{"formula": "CaLaPdGa", "sg": "Amm2, No. 38", "xc": "ML-r2SCAN", "absorptance averaged over the solar spectrum in the opaque limit [%]": 40.5}